Estimated by a model fitted to DFT

{"formula": "monoclinic HfO2", "sg": "P21/c", "case": "In on Hf's site next to interstitial Cr", "xc": "estimated HSE06", "remark": "shallow levels aren't counted", "transition level above valence band (-1/-2) [eV]": 5.07}
{"formula": "beta-Ga₂O₃", "sg": "C2/m, #12", "case": "Na atom occupying a Ga lattice site complexed with a Ca atom occupying a Ga lattice site (Na_Ga–Ca_Ga)", "xc": "ML-estimated HSE06", "remark": "shallow levels aren't counted", "transition level above valence band (-2/-3) [eV]": 2.09}
{"formula": "3C-SiC", "sg": "F4̄3m, #216", "case": "interstitial Fe complexed with a F atom occupying a Si lattice site (Feᵢ–F_Si)", "xc": "ML-estimated HSE06", "remark": "shallow levels aren't counted", "transition level above valence band (0/-1) [eV]": 2.05}
{"formula": "low quartz (SiO₂)", "case": "Cd atom occupying a Si lattice site complexed with a C atom occupying a Si lattice site (Cd_Si–C_Si)", "xc": "ML-estimated HSE06", "remark": "shallow levels aren't counted", "transition level above valence band (+1/0) [eV]": 0.84}
{"formula": "theta-Al₂O₃", "case": "interstitial vanadium complexed with a Sn atom occupying an Al lattice site", "xc": "estimated HSE06", "remark": "shallow levels aren't counted", "transition level above valence band (-1/-2) [eV]": 6.54}
{"formula": "wurtzite GaN", "case": "interstitial F complexed with antisite Ga on the N sublattice (Fᵢ–Ga_N)", "xc": "ML-estimated HSE06", "remark": "shallow levels aren't counted", "transition level above valence band (+5/+3) [eV]": 0.19}
{"formula": "periclase (MgO)", "case": "In atom occupying a Mg lattice site complexed with an In atom occupying a Mg lattice site (In_Mg–In_Mg)", "xc": "surrogate HSE06", "remark": "shallow levels aren't counted", "transition level above valence band (+1/0) [eV]": 5.89}
{"formula": "baddeleyite (ZrO₂)", "case": "Ta atom occupying a Zr lattice site complexed with a Li atom occupying a Zr lattice site (Ta_Zr–Li_Zr)", "xc": "ML-HSE06", "remark": "shallow levels aren't counted", "transition level above valence band (+2/+1) [eV]": 0.57}